{"formula": "intermetallic Ni₂WGa", "sg": "Fm-3m, cubic", "xc": "ML-r²SCAN+rVV10", "predicted VBM–CBM gap [eV]": 0.00}
{"formula": "Na₃AlSe₃ (sodium aluminum selenide)", "sg": "P2₁3, cubic", "xc": "ML-r²SCAN+rVV10", "CBM effective mass [m_0]": 0.268}
{"formula": "Ag1 Bi1 Co1 Hg1 Se4", "sg": "I-4, tetragonal", "xc": "ML-DFT-r2SCAN", "CBM effective mass [m_0]": 0.30}
{"formula": "holmium/InAlP₂(001) Schottky junction", "xc": "ML-DFT-r2SCAN", "interfacial energy γ [J m-2]": -3.07}